# Predictions of a model fitted to DFT for possibly hypothetical materials (not calculations)

ML-DFT (r2SCAN) run on amorphous 52.7Al₂O₃-33.6SiO₂-13.7TiO₂ (mol%) (remark: a learned potential made the glass) finished: estimated gap with tail states = 3.20 eV
ML-r2SCAN+rVV10 run on HgLiCsCl₄ (P2₁/m) finished: conduction-band effective mass = 0.68 m0